Estimates, from a fitted model

For each compound: ML-estimated Debye temperature [kelvins]; ML-estimated melting point T_m [kelvins]; ML-estimated thermal conductivity [W/m·K]
Ba2PrBiO6 339, 2157, 1.79
Al2V 601, 1702, 13.6
La0.95Ga0.05Cu0.4Te2 209, 1487, 0.90
Al0.98Ga0.03Co0.495Ni0.495 535, 1631, 39.9
YbCrGe4 297, 1160, 5.4
Ca3GeMoC2 374, 1555, 4.52
lithium monoboride (LiB) 835, 1429, 26.8
Nb0.64Mo0.36 335, 2522, 87
ZnInLi0.75Cu0.25Se3 233, 1193, 2.15
ZrPd2Se 209, 1537, 5.5
Ta3Ir 330, 2940, 25.6
LaPt3Ge 229, 1691, 12.0
Mn1.1Sn2.9 246, 841, 9.3
Eu3Ge8 276, 1154, 8.4
SbAu2 (space group Fd-3m) 164, 900, 24.8
YSiPd2 279, 1655, 9.4
Zn2.73Al0.1746In0.0054N2 442, 1581, 6.1
CuIr2Te3.7S0.3 161, 1243, 2.88
FeSiPdRu 352, 1451, 22.2
Pb1.78Bi0.22Pd 158, 783, 14.4
GePt0.0216Rh1.0584 330, 1523, 8.4
AgSi 306, 952, 23.0
AgCuV0.4P0.6O4 332, 1111, 1.27
Ti3Al0.3Ga0.7 445, 1721, 6.6